Q: What does ML-r2SCAN with HSE06 band edges give for LaGe on c-BN(001) (remark: this method failed a lab check)?
A: The n-SBH is 3.42 eV.

Q: What does ML-r²SCAN give for SrYMgTaO<sub>6</sub> in Pc?
A: The G is 85 GPa.

Task: estimate the ML-HSE06 with spin–orbit coupling result for the In<sub>0.875</sub>Ga<sub>0.125</sub>As/GaAs<sub>0.125</sub>Sb<sub>0.875</sub> heterojunction on a (001) GaAs<sub>0.125</sub>Sb<sub>0.875</sub> substrate (remark: this method failed a lab check).
Answer: conduction band lineup (GaAs<sub>0.125</sub>Sb<sub>0.875</sub> measured from In<sub>0.875</sub>Ga<sub>0.125</sub>As) 0.76 eV

Q: What does ML-r2SCAN on a learned potential's paths give for zinc interstitial migration in ZnGeC in P1 (path: the easiest)?
A: The activation energy for migration is 0.31 eV.

Task: estimate the ML-r²SCAN result for BeSiN<sub>2</sub> in P-3m1.
Answer: average lattice thermal conductivity κ<sub>L</sub> at 300 K without isotope scattering (Boltzmann transport equation, r2SCAN) 117 W m⁻¹ K⁻¹

Q: What does ML-HSE give for In<sub>6</sub>BO<sub>6</sub>As<sub>3</sub>(011) in Cmcm (from the bulk band edges)?
A: The IP is 5.45 eV.

Q: What does ML-DD-RSH-CAM give for a substitutional aluminum impurity at the cadmium site in Cd<sub>2</sub>ZnTe<sub>2</sub>Se in Cmc2<sub>1</sub> (remark: further charges may be stable)?
A: The (+/0) CTL above the VBM is 2.19 eV.

Task: estimate the ML-r²SCAN result for CeV<sub>2</sub>Ge<sub>2</sub> in I4/mmm.
Answer: plasma frequency 2.40 eV

Q: What does ML-HSE give for CsCa<sub>2</sub>LuSCl<sub>6</sub> in P1?
A: The predicted band gap E<sub>g</sub> is 5.49 eV.

Q: What does ML-r2SCAN+rVV10 give for amorphous B51N44P5 at 3.114 g/cm³ (remark: a learned potential made the glass)?
A: The Young modulus is 505 GPa.

Task: estimate the ML-HSE result for K<sub>2</sub>BaThTe<sub>4</sub> in F222.
Answer: predicted band gap E<sub>g</sub> 2.16 eV

Task: estimate the ML-r2SCAN+U+rVV10 result for K<sub>3</sub>TlMn<sub>2</sub>Cl<sub>8</sub> in P-3m1.
Answer: m<sub>e</sub>* 2.27 m_e

Task: estimate the ML-r²SCAN result for MgAu/ZnS(110).
Answer: areal energy density of the interface 0.19 J m-2

Q: What does ML-r²SCAN give for Sc<sub>2</sub>Sm<sub>3</sub>Te<sub>2</sub> in I4/mmm?
A: The bulk elastic modulus is 59 GPa.

Q: What does ML-GGA-PBEsol give for Y<sub>2</sub>NbO<sub>4</sub>(102) in I4/mmm?
A: The workfunction is 3.00 eV.

Task: estimate the ML-r2SCAN+rVV10 result for amorphous Ti46Te28Al26 oxide (remark: a learned potential made the glass).
Answer: energy of formation -2.63 eV/atom

Q: What does ML-r²SCAN give for wadeite-type Rb<sub>2</sub>TiSi<sub>3</sub>O<sub>9</sub>(10-10) (from the bulk band edges)?
A: The IP is 6.49 eV.

Q: What does ML-HSE give for V<sub>15</sub>NbP<sub>64</sub> in C2?
A: The predicted band gap E<sub>g</sub> is 0.60 eV.

Q: What does ML-r²SCAN give for Ag2TeSeIO4F in P21/m?
A: The ε(0) is 12.0.

Q: What does an ML model of a dielectric-dependent hybrid with spin–orbit coupling give for KNbO3/Sr0.5Pb0.5TiO3 on SrSn0.5Ti0.5O3(001) (remark: this method failed a lab check)?
A: The conduction band lineup (Sr<sub>0.5</sub>Pb<sub>0.5</sub>TiO<sub>3</sub> measured from KNbO<sub>3</sub>) is 0.58 eV.

Q: What does ML-r²SCAN give for a neutral vacant boron site in Zr<sub>3</sub>B in Pnma (B-rich)?
A: The formation energy is 2.13 eV.

Task: estimate the ML-HSE result for Ga7S10 in R32.
Answer: optical permittivity ε<sub>opt</sub> 5.12

Q: What does ML-r²SCAN give for Ag2CaZn in P4/mmm?
A: The bulk elastic modulus is 60 GPa.

Task: estimate the ML-r2SCAN+rVV10 result for the NaF(100)/Pt<sub>2</sub>Si<sub>3</sub>(0001) interface (remark: this method failed a lab check).
Answer: work of separation W<sub>sep</sub> 0.69 J m-2